Estimated by a model fitted to DFT

According to surrogate HSE, the (Ta(Hf)–Li(i)) defect complex in baddeleyite-type hafnium(IV) oxide (remark: shallow levels aren't counted) has a (−1/0) thermodynamic transition level above the valence band edge of 5.58 eV.
According to ML-predicted HSE, the (V(O)–Fe(i)) defect complex in quartz (silicon(IV) oxide) (P3221, #154) (remark: shallow levels aren't counted) has a (+3/+4) thermodynamic transition level above the valence band edge of 0.32 eV.
According to estimated HSE, the (In(Si)–Sc(Si)) defect complex in 4H-carborundum (remark: shallow levels aren't counted) has a (−1/0) thermodynamic transition level above the valence band edge of 0.44 eV.
At the ML-predicted HSE level, the (Ag(Mo)–Re(Mo)) defect complex in 2H-moly disulfide (remark: shallow levels aren't counted) shows a (−1/0) thermodynamic transition level above the valence band edge of 0.46 eV.
At the ML-predicted HSE level, F on S's site next to N on S's site in 2H-WS2 (P63/mmc) (remark: shallow levels aren't counted) shows a (−1/0) thermodynamic transition level above the valence band edge of 1.26 eV.
At the ML-estimated HSE level, the (C(Zr)–Si(Zr)) defect complex in monoclinic ordered Hf0.5Zr0.5O2 (Pc, #7) (an ordered alloy) (remark: shallow levels aren't counted) shows a (+2/+3) thermodynamic transition level above the valence band edge of 0.73 eV.
At the ML-estimated HSE level, the (As(N)–C(N)) defect complex in AlN (aluminium nitride) (remark: shallow levels aren't counted) shows a (0/+1) thermodynamic transition level above the valence band edge of 1.9 eV.
According to ML-predicted HSE, Nb on Ga's site next to interstitial Li in zinc-blende GaAs (F-43m) (remark: shallow levels aren't counted) has a (+1/+2) thermodynamic transition level above the valence band edge of 0.32 eV.
At the ML-predicted HSE level, Sc on B's site next to Si on B's site in h-BN (P63/mmc) (remark: shallow levels aren't counted) shows a (−1/0) thermodynamic transition level above the valence band edge of 3.72 eV.
At the estimated HSE level, the (Sn(La)–C(i)) defect complex in rhombohedral perovskite lanthanum aluminium oxide (remark: shallow levels aren't counted) shows a (+1/+2) thermodynamic transition level above the valence band edge of 2.66 eV.
According to ML-HSE, the F interstitial paired with a Na dopant on a Sc site in cubic Sc2O3 (Ia-3, no. 206) (remark: shallow levels aren't counted) has a (−3/−2) thermodynamic transition level above the valence band edge of 2.02 eV.
According to ML-estimated HSE, S on Ge's site next to Te on Ge's site in diamond-cubic Ge (Fd-3m) (remark: shallow levels aren't counted) has a (0/+2) thermodynamic transition level above the valence band edge of 0.65 eV.
At the ML-estimated HSE level, F on O's site next to Si on O's site in β-Ga2O3 (C2/m) (remark: shallow levels aren't counted) shows a (+1/+3) thermodynamic transition level above the valence band edge of 2.13 eV.
According to ML-HSE, the (Sc(Sn)–H(i)) defect complex in rutile tin(IV) oxide (remark: shallow levels aren't counted) has a (0/+1) thermodynamic transition level above the valence band edge of 0.45 eV.
According to ML-predicted HSE, the (V(Ga)–K(i)) defect complex in GaN (gallium mononitride) (remark: shallow levels aren't counted) has a (−2/−1) thermodynamic transition level above the valence band edge of 1.63 eV.
At the ML-estimated HSE level, the (Y(Zr)–O(i)) defect complex in baddeleyite (zirconium(IV) oxide) (remark: shallow levels aren't counted) shows a (−3/−1) thermodynamic transition level above the valence band edge of 2.65 eV.